compound	symmetry	case	method	remark	result
La3Ir2Zn	Pnma, No. 62	-	ML-r²SCAN	-	estimated bandgap energy 0.00 eV
Co2ZrZn	P4/nmm, No. 129	-	ML-r²SCAN	-	plasma frequency ω_p 3.08 eV
NaSmTe2	R-3m, No. 166	-	ML-HSEsol	-	enthalpy of formation -1.56 eV per atom
Ba3CaIr2O9	P-3m1	-	ML-r²SCAN	-	bulk resistivity at room temperature 76 μΩ-cm
Si2BP	Pca21, No. 29	-	ML-r²SCAN	-	estimated bandgap energy 0.41 eV
interface between Ho0.6Si0.4O1.7 and GaN	-	-	ML-r2SCAN with hybrid band edges	a learned potential made the glass; this method failed a lab check; 4f levels left out	band offset CBM(Ho0.6Si0.4O1.7) − CBM(GaN) 2.53 eV
ScPt3 on Si(111)	-	-	ML-r2SCAN with HSE06 band edges	this method failed a lab check	n-type SBH 0.62 eV
Mg2MnWO6	P21/c, No. 14	-	ML-HSE	-	electronic part of the relative permittivity (ε_el) 4.37
Pt	Fm-3m	dilute Mo solute	ML-r²SCAN	-	solution energy relative to the elemental solute -1.81 eV
Ag2GeTe2O	P4322, No. 95	V_Ag^{0}, Ag-rich	ML-r²SCAN	-	E_form 0.35 eV
Ta2Ru3Zn	P-3m1, No. 164	-	ML-r²SCAN	-	enthalpy of formation -0.50 eV per atom
ZrBe2As2	Fddd, No. 70	(111) slab	ML-r²SCAN	-	nitrogen adsorption energy calculated with the r²SCAN functional -0.68 eV
Pb2BeSi2O7	C2/c, No. 15	-	ML-r²SCAN	without LO-TO splitting	ω_max(Γ) 1036 cm⁻¹
Na2Se(111) [Fm-3m] contacted by RuO2(101) [P42/mnm], fit 2	-	-	ML-r2SCAN+rVV10 with HSE06 band edges	this method failed a lab check	n-type SBH 1.84 eV
Ti6VSb3	P21/m, No. 11	-	ML-r²SCAN	-	bulk resistivity at room temperature 203 μΩ-cm
ZnTe	F-43m	Li on Zn's site, in the growth that favours it most	ML-r2SCAN+rVV10 with HSE06 band edges	further charges may be stable	midgap formation energy -0.22 eV
IrSiP3	Pc	-	ML-r²SCAN	-	hole mass 0.46 mₑ
bilayer NbTe2I2	-	-	ML-r2SCAN+rVV10	this method failed a lab check	work of adhesion 0.238 J/m²
anhydrous magnesium chloride	P-3m1, No. 164	-	ML-r2SCAN+rVV10	-	mean κ_lat at 300 K with no phonon–isotope scattering (r2SCAN phonon BTE) 8.0 W m⁻¹ K⁻¹
PbHf0.75Sn0.25O3/Ba0.5Pb0.5Hf0.25Sn0.75O3 on CaZr0.5Sn0.5O3(001)	-	-	an ML model of a dielectric-dependent hybrid + SOC	this method failed a lab check	band offset CBM(Ba0.5Pb0.5Hf0.25Sn0.75O3) − CBM(PbHf0.75Sn0.25O3) 0.40 eV
Fe2Zn5O7	Cc, No. 9	(010) slab	an ML model of the study of adsorption in HSE06 (starting from r2SCAN's structures)	-	N adsorption energy (HSE06) 2.23 eV
ZrO2–RuSc interface	-	-	ML-r²SCAN	a learned potential made the glass; this method failed a lab check	effective workfunction Φ_eff 3.69 eV
CuPdSe2O7	C2	-	ML-HSE	-	estimated bandgap energy 2.69 eV
TaWAg2	I4/mmm, No. 139	-	ML-r²SCAN	-	estimated bandgap energy 0.00 eV
Sr2TaVO6	I4/m, No. 87	-	ML-r2SCAN+U	-	incompressibility 175 GPa
K2HfTe3	C2/m, No. 12	-	ML-r²SCAN	-	incompressibility 25.5 GPa
BaRa7Ni4O12	P3m1, No. 156	(11-20) slab	ML-r²SCAN	-	γ_surf 0.61 J/m²
LuHf2Pt3SnGeBi	C2221, No. 20	-	ML-r²SCAN	-	incompressibility 136 GPa
bilayer Cu2Br(OH)3	-	-	ML-r2SCAN+rVV10	this method failed a lab check	work of adhesion 0.668 J/m²
La2SnO5	Imm2, No. 44	-	ML-r²SCAN	-	mean κ_lat at 300 K with no phonon–isotope scattering (r2SCAN phonon BTE) 5.2 W m⁻¹ K⁻¹
CoMoPoO6	P21212	-	ML-r2SCAN+U	-	electron effective mass 1.98 mₑ
Ba2CdV2O8(OH)	P-1	(012) surface	ML-r2SCAN+U	-	γ_surf 0.54 J/m²